ML-r2SCAN+U gives Rb3ZnCuNiF9 (Immm, orthorhombic) a rigidity modulus of 30 GPa.